Rough figures, taken from calculations and perturbed at random

At the approximate r2SCAN level, P atom at an interstitial site carrying total charge +5 in HfO2 (polar orthorhombic) shows a migration barrier (along [0 0 1]) of 0.93 eV.

According to approximate HSE06, the Zr_Al substitutional defect as a nearest neighbour of Ga at a site normally held by Al in α-Al2O3 (remark: some electrons of Ga_Al–Zr_Al(-2) may be the host's own) has a transition level above valence band (-1/-2) of 8.09 eV.